# Approximate values from a learned model

compound	space group	system	theory	remark	result
monoclinic SnGa2Si2Se8	Cc, no. 9	-	ML-HSE	-	predicted band gap 2.53 eV
MgCoCu	Imma	-	ML-r²SCAN	-	formation energy from the elements -0.01 eV atom⁻¹
ZnSe/ZnxCd1−xSe (x = 0.875) heterostructure, (110) orientation, at the in-plane lattice constant of GaAs	-	-	ML-HSE06 + spin-orbit coupling	this method failed a lab check	band offset VBM(ZnSe) − VBM(Zn0.875Cd0.125Se) -0.07 eV
orthorhombic Ir4CrV3	Cmmm, no. 65	-	ML-r2SCAN, quasi-harmonic to first order	-	r2SCAN-calculated average linear thermal expansivity at room temperature 7.7 ×10⁻⁶ K⁻¹
orthorhombic MoGd2O6	Pca21, no. 29	Nb_Mo defect	an ML model of the study of a defect (r2SCAN, against HSE06's band edges)	further charges may be stable	defect formation enthalpy at mid-gap E_F under the growth conditions most favourable to the defect 1.16 eV
orthorhombic RuMgO3	Pnma, no. 62	neutral Vac_O defect, in the oxygen-rich limit	ML-r²SCAN	-	E_f 3.89 eV
LaTe on InAlAs2(001)	-	-	ML-r²SCAN	-	interface energy per unit area 0.06 J/m²
amorphous Be0.7La0.3O1.15–4H-SiC interface	-	-	ML-r2SCAN with hybrid band edges	a learned potential made the glass; this method failed a lab check	band offset CBM(Be0.7La0.3O1.15) − CBM(4H-SiC) 1.11 eV